Values estimated by a neural network (not simulated directly).

Calculations on Fm-3m NaF(100) on Cmcm DyCl3(021) with ML-r2SCAN+rVV10 (remark: this method failed a lab check) yield a work of separation per unit area of 0.13 J m-2. With ML-r2SCAN+rVV10, we obtain for a spinel ZnAl2S4(100)/cubic GaP(110) stack (remark: this method failed a lab check) a work of separation per unit area of 1.00 J m-2. With ML-r2SCAN+rVV10, we obtain for a hexagonal Mg(0001)/6H SiC(10-10) stack (remark: this method failed a lab check) a work of separation per unit area of 2.92 J m-2. Calculations on a cubic HfRu(110)/cubic PdCu3(100) stack with ML-r2SCAN+rVV10 (remark: this method failed a lab check) yield a work of separation per unit area of 4.13 J m-2. With ML-r2SCAN+rVV10, we obtain for a rhombohedral Ti8C5(0001)/trigonal ZrSe2(0001) stack (remark: this method failed a lab check) a work of separation per unit area of 2.38 J m-2. With ML-r2SCAN+rVV10, we obtain for R-3m PdCoO2(01-12) on P4mm BaTiO3(210) (remark: this method failed a lab check) a work of separation per unit area of 1.31 J m-2. With ML-r2SCAN+rVV10, we obtain for a hexagonal Ti2AlC(0001)/tetragonal NbAs(001) stack (remark: this method failed a lab check) a work of separation per unit area of 4.65 J m-2. With ML-r2SCAN+rVV10, we obtain for a rock-salt KI(100)/AcF3(10-11) (R-3c) stack (remark: this method failed a lab check) a work of separation per unit area of 0.45 J m-2. With ML-r2SCAN+rVV10, we obtain for a hexagonal YB2(11-20)/triclinic HfZrO4(001) [baddeleyite (001)] stack (remark: this method failed a lab check) a work of separation per unit area of 2.19 J m-2. With ML-r2SCAN+rVV10, we obtain for Fm-3m NaCl(100) on P-3m1 CaMg2As2(0001) (remark: this method failed a lab check) a work of separation per unit area of 0.44 J m-2. Calculations on a monoclinic MnPS3(001)/tetragonal CdAs2(100) stack with ML-r2SCAN+rVV10 (remark: this method failed a lab check) yield a work of separation per unit area of 0.27 J m-2. Calculations on a cubic NaF(100)/orthorhombic AlGaN2(010) [wurtzite (10-10)] stack with ML-r2SCAN+rVV10 (remark: this method failed a lab check) yield a work of separation per unit area of 0.72 J m-2. With ML-r2SCAN+rVV10, we obtain for a rock-salt TbTe(100)/SiC(100) (F-43m) stack, coincidence cell 2 (remark: this method failed a lab check) a work of separation per unit area of 3.13 J m-2. With ML-r2SCAN+rVV10, we obtain for Pnma Cs2S(001) on Pm-3m NdZn(110) (remark: this method failed a lab check) a work of separation per unit area of 0.64 J m-2. Calculations on a rhombohedral LiRhO2(10-14)/orthorhombic InS(010) stack with ML-r2SCAN+rVV10 (remark: this method failed a lab check) yield a work of separation per unit area of 1.39 J m-2. Calculations on Fd-3m Si(110) on P-6m2 WN(10-12) with ML-r2SCAN+rVV10 (remark: this method failed a lab check) yield a work of separation per unit area of 3.85 J m-2. Calculations on Pnma NiGe(101) on Fd-3m MgAl2O4(110) with ML-r2SCAN+rVV10 (remark: this method failed a lab check) yield a work of separation per unit area of 1.17 J m-2. Calculations on a fluorite ThO2(111)/rhombohedral LaAlO3(01-12) stack, coincidence cell 3 with ML-r2SCAN+rVV10 (remark: this method failed a lab check) yield a work of separation per unit area of 1.27 J m-2. Calculations on an orthorhombic CaBr2(110)/orthorhombic Ag3PS4(010) stack with ML-r2SCAN+rVV10 (remark: this method failed a lab check) yield a work of separation per unit area of 0.32 J m-2. Calculations on P41212 Ti5Si4(001) on Fm-3m Rh2P(111) with ML-r2SCAN+rVV10 (remark: this method failed a lab check) yield a work of separation per unit area of 3.69 J m-2. Calculations on a tetragonal MnGa(001)/rhombohedral NaInSe2(11-20) stack with ML-r2SCAN+rVV10 (remark: this method failed a lab check) yield a work of separation per unit area of 1.76 J m-2. With ML-r2SCAN+rVV10, we obtain for a trigonal SiTe2(0001)/cubic Ge(110) stack, coincidence cell 2 (remark: this method failed a lab check) a work of separation per unit area of 0.76 J m-2. Calculations on a tetragonal TaP(101)/β-TeO3(10-11) stack with ML-r2SCAN+rVV10 (remark: this method failed a lab check) yield a work of separation per unit area of 4.82 J m-2. Calculations on a palmierite-type Ba3V2O8(0001)/cubic CdSe(110) stack with ML-r2SCAN+rVV10 (remark: this method failed a lab check) yield a work of separation per unit area of 0.33 J m-2.